formula	symmetry	theory	static dielectric constant
ZnInSbS	R3m	ML-r2SCAN	14
thallium platinum bromide (Tl2PtBr4)	P4/mmm	ML-r2SCAN and r2SCAN+rVV10	9